GaSnBiTeO7 (C2/c) | ML-HSE06 (remark: without LO-TO splitting) | highest Γ-point phonon frequency: 741 cm-1
MgRhAuIn (P4mm, tetragonal), (1 1 2) slab | ML-r2SCAN | work function: 4.3 eV
K0.5Na0.5SbO3/PbHfO3 on KTa0.25Nb0.75O3(001) | an ML model of a dielectric-dependent hybrid with spin–orbit coupling (remark: this method failed a lab check) | conduction band step from K₀.₅Na₀.₅SbO₃ to PbHfO₃: 2.4 eV
graphite–1L-PbI₂ interface | ML-r2SCAN+rVV10 | rigid work of separation: 0.2 J/m2